Estimates, from a fitted model

compound | ML-estimated polycrystalline Young's modulus [gigapascals]
Sc$_{0.5}$Eu$_{1.5}$Si$_2$O$_7$, 160
Zr$_{2.3}$Ni$_2$Sn$_{0.7}$, 160
Ti0.3V0.7C, 480
ZrN$_{0.2338}$C$_{0.7013}$, 420
W$_{1.24}$Pd$_{1.76}$Ga [#223], 190
Ba$_{0.58}$La$_{0.42}$B$_6$, 340
Hf$_2$V$_2$O$_3$N, 250
Ca0.71Sr0.29Co1.92As2, 110
TaNbB$_2$O$_8$, 390
La$_3$PbC$_{0.96}$Ir$_{0.04}$, 90
CuSi, 160
ZrC0.384Ge0.576, 230
CaSm$_2$Ga$_2$O$_7$, 180